Surrogate-model predictions

[ML-HSE] GaN, silver-on-gallium substitution adjacent to vanadium at an interstitial site (remark: shallow levels aren't counted): E(0/−1) - E_VBM = 2.98 eV
[ML-estimated r2SCAN] MgO, interstitially diffusing Cr carrying total charge 0, rock-salt: long-range migration barrier = 0.61 eV
[ML-estimated HSE06] C [Fd-3m], Si on the C site paired with a Ni_i interstitial (remark: shallow levels aren't counted): transition level above valence band (0/-1) = 4.36 eV
[estimated HSE06] α-Ge, bismuth replacing a germanium atom paired with a potassium atom at an interstitial site: binding energy with the Fermi level at the conduction band's bottom = 0.02 eV
[ML-estimated HSE06] zircon-type ZrSiO4, Sn on the Zr site beside an Ag_Si substitution (remark: shallow levels aren't counted): energy of the 0/-1 transition above the valence band top = 1.44 eV
[ML-HSE06] HfZrO4 [Pc], one In atom in place of a host Hf atom with a single Mg atom replacing Hf as its nearest neighbour, an ordered alloy: energy gain upon In_Hf(-1) + Mg_Hf(0) → In_Hf–Mg_Hf(-1) = 0.76 eV
[surrogate r2SCAN] rutile SnO2, interstitial Ge carrying total charge 0: activation energy for migration = 0.75 eV
[ML-estimated HSE06] beta-Si3N4 [P63/m], first-neighbour pair formed by Sn occupying one Si site and the Mn-on-Si substitution (remark: shallow levels aren't counted): (-1/-2) level measured from the valence band maximum = 3.36 eV
[surrogate HSE06] SiC, 0 state of the Ru interstitial, 3C: hopping barrier for long-range diffusion = 2.73 eV
[estimated HSE06] rutile TiO2, +6 state of Mo_i: diffusion barrier = 1.33 eV
[ML-estimated HSE06] BN, Se_int carrying total charge 0, hexagonal: hopping barrier for long-range diffusion = 0.14 eV
[ML-estimated HSE06] Al2O3, Ta_Al with a neighbouring V_Al in the -1 charge state, θ-phase: migration energy = 2.84 eV
[ML-HSE06] bixbyite In2O3, N_O-P_In complex (remark: shallow levels aren't counted): +4/+3 ionization level above the VBM = 1.1 eV
[ML-estimated HSE06] AlAs [F-43m], N migration by the vacancy mechanism, zinc-blende, on As's site, paired with a vacancy of As, charge -2: migration barrier = 2.8 eV
[ML-estimated HSE06] bulk 2H-WSe2, nearest-neighbor pair of an extra, interstitial O atom and Ga at a W site: neutral binding energy = 0.43 eV
[ML-estimated HSE06] wurtzite ZnO [P63mc], complex of germanium substituting for zinc and sodium on the zinc site: neutral complex dissociation energy = 3.42 eV
[estimated r2SCAN] LiTaO3, Mn in interstitial configuration in charge state 0, rhombohedral: activation energy for migration = 0.85 eV
[surrogate HSE06] rhombohedral LaAlO3, Ca_La-Cu_Al complex: energy released by the reaction Ca_La(0) + Cu_Al(+2) → Ca_La–Cu_Al(+2) = 0.29 eV
[ML-HSE06] beta-Ga2O3 [C2/m], complex of a Co atom at an interstitial site and an extra, interstitial N atom (remark: shallow levels aren't counted): transition level above valence band (+1/0) = 2.95 eV
[surrogate HSE06] polar orthorhombic HfO2 [Pca21], Mn at a site normally held by Hf with a single Mg atom replacing Hf as its nearest neighbour: binding energy for all-neutral constituents = 0.79 eV
[estimated HSE06] zircon-type HfSiO4, nearest-neighbour configuration of a single C atom replacing Si and one C atom in place of a host Si atom: binding energy for C_Si(-2) + C_Si(0) → C_Si–C_Si(-2) = 0.94 eV
[ML-r2SCAN] GaSb, Ca_i(+2), zinc-blende: migration barrier = 1.29 eV
[estimated HSE06] Sc2O3 [Ia-3], interstitially diffusing Zr [+2], bixbyite: diffusion barrier = 2.02 eV
[ML-estimated HSE06] alpha-quartz GeO2, Be occupying one Ge site directly beside the Nb_Ge substitutional defect: pair binding energy (Be_Ge(-2) + Nb_Ge(+1) → Be_Ge–Nb_Ge(-1)) = 1.99 eV
[ML-estimated HSE06] ceria (CeO2) [Fm-3m], single Zr atom replacing Ce with substitutional Si on the Ce site as its nearest neighbour: binding energy (positive if they attract) (Si_Ce(0) + Zr_Ce(0) → Si_Ce–Zr_Ce(0)) = 0.3 eV
[ML-HSE06] cuprite Cu2O, As_Cu substitution next to a sodium atom occupying a copper site: binding energy for As_Cu(+2) + Na_Cu(0) → As_Cu–Na_Cu(+2) = 0.27 eV
[ML-predicted r2SCAN] Ti, vacancy-assisted Sr on Ti sites (with V_Ti), hcp: long-range migration barrier = 1.08 eV
[ML-HSE06] litharge-type SnO, Be on Sn's site next to Si on Sn's site: binding energy, neutral complex from neutral partners = 0.2 eV
[ML-HSE06] ZnTe, Mn_int in the +2 charge state, zinc-blende: migration barrier = 0.71 eV
[ML-estimated HSE06] CuAu-type InGaAs2, B_Ga-Na_In complex, an ordered alloy: neutral binding energy = 0.23 eV
[surrogate HSE06] hexagonal La2O3, Ga on O's site next to La on O's site: binding energy of the complex formed via Ga_O(+1) + La_O(+3) → Ga_O–La_O(+4) = 1.58 eV
[ML-predicted r2SCAN] rhombohedral YOF, N interstitial with charge -1: energy barrier for diffusion (excluding formation) = 1.54 eV